Surrogate-model predictions

V_O-mediated N_O diffusion in bixbyite diindium trioxide (q=+3) was studied in estimated r2SCAN meta-GGA, where its migration barrier equals 1.45 eV. Within surrogate r2SCAN meta-GGA, vanadium migration by the interstitial mechanism in SiC [P63mc] (4H, charge +1) is found to have a migration barrier of 2.99 eV. Beryllium interstitial migration in rhombohedral lithium metatantalate (q=+2) was studied in ML-HSE06 hybrid DFT, where its migration barrier equals 1.02 eV. Within ML-HSE06 hybrid DFT, molybdenum substituting for indium adjacent to a phosphorus-on-indium antisite in zinc blende indium monophosphide [No. 216] (remark: shallow levels aren't counted) is found to have a (3+/2+) thermodynamic transition level above the valence band edge of 0.48 eV. Within ML-predicted HSE06 hybrid DFT, substitutional sodium adjacent to a native silicon interstitial in diamond cubic elemental silicon [No. 227] (remark: shallow levels aren't counted) is found to have a (+/0) thermodynamic transition level above the valence band edge of 1.02 eV. F on O's site next to Fe on Hf's site in HfO2 [Pca21] was studied in ML-HSE06 hybrid DFT, where its binding energy Eb (energy cost of separating the pair) for neutral defects equals 4.73 eV. Within ML-predicted r2SCAN meta-GGA, scandium interstitial migration in wurtzite zinc monoxide (q=+3) is found to have a migration barrier of 1.08 eV. Zn on Si's site next to interstitial Li in beta-Si3N4 [P63/m] was studied in estimated HSE06 hybrid DFT, where its binding energy Eb (energy cost of separating the pair) for neutral defects equals 5.55 eV.